These notes report only estimates from a machine-learned model of what the named methods would give, not calculations or measurements. Some random noise has been added.

Note on a film of Cr(110) on NaF(001) with 12.8 fluorine atoms per square nanometre at the interface (remark: not checked against measurements): work of separation (relaxed separated slabs minus the joined interface, per unit area, with the impurity on its preferred side) with ML-estimated DFT-r2SCAN is about 0.2 J m-2.
For single-layer WSe2 with an adsorbed copper atom sitting right next to tin on the W sublattice, ML-estimated DFT-HSE06 gives the defect binding energy (pair and separate parts all uncharged, positive means bound) as 1.8 eV.
System: the Bi_Ge substitutional defect placed at the Ta5Si3-on-Ge(001) interface (remark: an idealized interface); functional: ML-estimated DFT-r2SCAN; segregation energy (minimum dopant energy over interface sites minus its energy within the semiconductor): -1.5 eV.
Note on a vacancy of Sn next to interstitial O in alpha-SnO (P4/nmm): binding energy (positive if they attract) (between neutral defects) with ML-estimated DFT-HSE06 is about 0.0 eV.
The ML-estimated r2SCAN+rVV10 value of the work of separation for the Ir(001)/Pd2Si(10-11) interface after the addition of sulfur at an areal density of 9.4 nm^-2 (remark: this method has passed no lab check, and failed one on pairs that react) is 1.2 J m-2.
System: a complex of an added tungsten atom on top of the layer and the As_Mo substitutional defect at nearest-neighbour separation in single-layer MoTe2; functional: ML-estimated DFT-HSE06; defect binding energy (pair and separate parts all uncharged, positive means bound): about 3.41 eV.
Within ML-estimated DFT-HSE06, the binding energy for neutral defects (positive if bound) for the H–N complex (H_Si–Nᵢ) in zinc-blende Si₀.₅Ge₀.₅ (compositionally ordered alloy) comes to 2.5 eV.
In this work, the binding energy (cost of moving the two defects far apart, all species neutral) for a single tungsten adatom and the Mo monovacancy on neighbouring sites in single-layer MoSe2 at the ML-estimated DFT-HSE06 level is about 6.8 eV.
The ML-estimated DFT-r2SCAN number for the energy of segregation (dopant at the optimal interface site minus dopant in the semiconductor) of the Gd5Si3 (relaxed from COD 1533596)/Si(111) heterointerface hosting titanium at an interstitial site (remark: an idealized interface) is -2.2 eV.
For the Pt2Si/Si(110) interface with aluminum on the Si sublattice (remark: an idealized interface), the interfacial dopant segregation energy expected from ML-estimated DFT-r2SCAN is -1.54 eV.
We report the ML-estimated DFT-HSE06 binding energy E_b for neutral pair from neutral constituents (positive if bound) for interstitial B next to interstitial Sc in hexagonal La2O3 (P-3m1) as 1.4 eV.
If ML-estimated DFT-HSE06 is used for a vacancy whose nearest neighbours include three C in Si after capturing the molybdenum interstitial, the resulting trapping energy (energy released when the neutral cluster binds one more neutral interstitial) is about 3.09 eV.
Result for a complex of Cr substituting for Ga and Bi substituting for N in gallium nitride, ML-estimated DFT-HSE06 level, complex binding energy (neutral pair from neutral constituents, isolated defects minus complex): 1.7 eV.
